| compound | space group | system | functional | remark | result |
|---|---|---|---|---|---|
| crystalline TaAlC2 on top of a-Al2O3 | - | - | ML-r2SCAN | a learned potential made the glass | unrelaxed W_sep 1.67 J/m² |
| Ga4MnNi5 | P4/mmm, No. 123 | (112)-oriented surface | ML-RPBE | - | energy of hydrogen adsorption with the revised Perdew–Burke–Ernzerhof (RPBE) functional -0.48 eV |
| magnesium metaphosphate | C2/c, No. 15 | - | ML-r2SCAN | without LO-TO splitting | highest-frequency Γ mode without LO–TO splitting 1306 cm⁻¹ |
| AsBaLa | P-6m2, No. 187 | - | ML-r2SCAN+rVV10 | - | estimated band gap E_g 0.00 eV |
| Ga2Co2Ir2BeZn | R-3m | - | ML-r2SCAN | - | estimated band gap E_g 0.00 eV |
| Hg6I8Mn2S3Se | P1, No. 1 | - | ML-HSE06 with spin-orbit coupling | - | estimated band gap E_g 2.24 eV |
| BrCd2Tl | Cmcm, No. 63 | - | ML-HSE06 | - | estimated band gap E_g 0.00 eV |
| CoCa on amorphous HfO2 | - | - | ML-r2SCAN | a learned potential made the glass | unrelaxed W_sep 2.54 J/m² |